Surrogate-model predictions for known or invented materials

Formula  Space group  Functional  Bulk modulus B [GPa]
rhombohedral Co2Cu3Pt6Pb  #166  ML-DFT-r2SCAN  189
LaTi2Al3  Cmmm  ML-DFT-PBEsol  87
orthorhombic Mn2Sc  #62  ML-DFT-r2SCAN  63
HfV2O  Pnna  ML-DFT-r2SCAN  178
triclinic C15H15NO8  #2  ML-r²SCAN+rVV10  16.7
cubic SrSc2O4  #218  ML-DFT-r2SCAN  150
hexagonal BaPd  #194  ML-DFT-PBEsol  41.3
rhombohedral Na2SrPbCl6  #146  ML-r²SCAN+rVV10  25.6